Estimated by a model fitted to DFT

## monoclinic ZrO2 (space group P21/c), complex of an extra F atom between lattice sites and one Na atom in an interstitial position at nearest-neighbour separation
estimated HSE06 results
binding energy (positive if they attract) (between neutral defects): 4.45 eV